{"compound": "AlP0.5625Sb0.4375/AlAs0.1875Sb0.8125 on GaSb(001)", "method": "ML-HSE06 with spin–orbit coupling", "remark": "this method failed a lab check", "E_v(AlP0.5625Sb0.4375) - E_v(AlAs0.1875Sb0.8125) [eV]": -0.11}
{"compound": "(011)-oriented PrLiO2 surface", "space_group": "P21/c, no. 14", "system": "from the bulk band edges", "method": "ML-HSE", "remark": "4f levels left out", "valence band maximum below the vacuum level [eV]": 5.33}
{"compound": "Ag2P3", "space_group": "C2/m, no. 12", "method": "ML-r²SCAN", "remark": "without LO-TO splitting", "highest optical phonon frequency at Γ [cm^-1]": 470}
{"compound": "SnZn3PN5", "space_group": "P21, no. 4", "system": "Sn and P on each other's sites, charge: 0", "method": "ML-r²SCAN", "swap energy ΔE_swap for two nearby atoms [eV]": 2.35}